# ML estimates for known or invented materials

Calculations on Fm-3m Cu(111) on Fm-3m Mg2Sn(110) with ML-r2SCAN+rVV10 (remark: this method failed a lab check) yield a work of separation per unit area of 2.0 J/m². Calculations on an As-on-Al antisite defect (AsAl) in cubic ordered AlAs0.875P0.125 (F-43m, No. 216) with ML-r2SCAN+rVV10 with HSE06 band edges (remark: further charges may be stable) yield a (0/+) donor level above the valence band of 1.1 eV. With ML-r2SCAN, we obtain for orthorhombic CaCoNb2N4 (Cmcm, No. 63) a mean linear CTE at 300 K of 8 ppm/°C. Calculations on orthorhombic Ga4Al3Ge14P7 (Pmm2, No. 25) with ML-r2SCAN yield a hole effective mass m_p* of 0.31 m0. Calculations on orthorhombic CuSbSe2 (Pnma, No. 62) with ML-r2SCAN yield a predicted band gap of 0.7 eV. With ML-r2SCAN+rVV10, we obtain for the (0001) face of trigonal CaMg5Sb4 (P-3m1, No. 164) a VBM depth below vacuum of 4.1 eV. With ML-r2SCAN+rVV10, we obtain for triclinic Ba2Na2Ca6Si4Sb4O11 (P1, No. 1) a K_0 of 58 GPa. With ML-r2SCAN, we obtain for monoclinic Y4Pd10Ga21 (C2/m, No. 12) an intraband plasma frequency of 3.5 eV.